However they are worded, all statements below give machine-learned estimates of the named method's results, not calculations or measurements. Some random noise has been added.

This section concerns Fe at an interstitial site at the junction of Na (bcc) and Si (001) (remark: an idealized interface), whose interface segregation energy (lowest-energy interface site minus semiconductor bulk site) in estimated DFT-r2SCAN is -1.5 eV.
With exchange and correlation described by estimated DFT-r2SCAN, the separation energy per unit area (after relaxation, impurity kept on the side that minimizes the energy) for Pb (001) bonded to Ti$_2$N (111) with 1.0e15 atoms/cm² of F in between (remark: not checked against measurements) is about 0.14 J/m2.
For reference, the estimated DFT-HSE06 binding energy (positive if they attract) (between neutral defects) for a boron–palladium defect pair (B_N–Pdᵢ) in sinoite (Si₂N₂O) is 5.3 eV.
Evaluating the relaxed work of separation (cost per unit area of detaching the film, with the impurity on the more favourable face) for the Cu$_3$Au (111)/IrO$_2$ (101) junction incorporating H impurities at 8.2e14 cm⁻² (remark: not checked against measurements) with estimated DFT-r2SCAN gives about 1.3 J/m2.
The estimated DFT-r2SCAN functional places the relaxed work of adhesion for MgF$_2$ (110) covered first with 1.1e15 atoms/cm² of N and then with Al (111) (remark: not checked against measurements) at 0.8 J/m2.
System: a single O interstitial where La (fcc) meets Si (111) (remark: an idealized interface); functional: estimated DFT-r2SCAN; interfacial segregation energy: -1.7 eV.
The short answer is that the estimated DFT-HSE06 complex binding energy for neutral pair from neutral constituents (energy cost of separating the pair) for a pair made of interstitial Mn and interstitial Au in diamond-cubic Ge (Fd-3m) is 0.9 eV.
Method: estimated r²SCAN+rVV10; property: interfacial work of separation (both surfaces relaxed, impurity retained by the one that binds it more strongly); structure: the Sb (0001)-on-CoSi$_2$ (110) interface carrying 6.7 atoms of C per square nanometre (remark: this method has passed no lab check, and failed one on pairs that react); value: 0.6 J/m2.
